YbRu2B3 (Cmcm)
functional: ML-DFT-r2SCAN
hyperbolic bandwidth: 0.000 eV

Pd3Cu3Mg2 (Pmmm)
functional: ML-DFT-r2SCAN
hyperbolic bandwidth: 0.000 eV

Ag5MoLa6 (Immm, No. 71)
functional: ML-DFT-r2SCAN
hyperbolic bandwidth: 0.000 eV

BaNiAu11 (C2/m, No. 12)
functional: ML-DFT-r2SCAN
hyperbolic bandwidth: 0.000 eV